ML-r²SCAN predicts that Er₂NiSe (space group R3̄m) has an elastic modulus of 100 GPa.
ML-r2SCAN+rVV10 gives NH₄Be₂(BO₃)F₂ (space group R3) an elastic modulus of 88 GPa.
ML-r2SCAN+rVV10 gives NbNi3Se5 (space group Pnma) an elastic modulus of 82 GPa.
ML-r²SCAN gives Gd₃TaAl₃Pd₃Rh₃ (space group I4̄m2) an elastic modulus of 109 GPa.